compound, space group, system, functional, defect formation energy [eV]
Bi1 Cs1 Mo1 Se5, "Pnnm, No. 58", "neutral Mo vacancy, Mo-rich conditions", ML-r²SCAN+rVV10, 3.93
Cs3 Hf2 Na1 O6, "Ima2, No. 46", "neutral Hf vacancy, Hf-rich conditions", ML-DFT-r2SCAN, 14.14
Au1 In1 Pa1 Pt4 Sr2, "C2/c, No. 15", "neutral Pt vacancy, Pt-rich conditions", ML-DFT-r2SCAN, 1.76
Ga1 Ni2 O6 V1, "R3, No. 146", "neutral O vacancy, O-rich conditions", ML-DFT-r2SCAN, 3.65
N36 Ti35, "P-31m, No. 162", "neutral Ti vacancy, Ti-rich conditions", ML-DFT-r2SCAN, 1.92
Ca2GdO4, Pbam, "neutral Ca vacancy, Ca-rich", ML-DFT-r2SCAN, 8.91
Mg2ZnCd3N4, Amm2, "neutral N vacancy, N-rich", ML-DFT-r2SCAN, 0.08
Ba3 Li4 O24 Pt4 Sr9, "R3m, No. 160", "neutral Li vacancy, Li-rich conditions", ML-DFT-r2SCAN, 3.72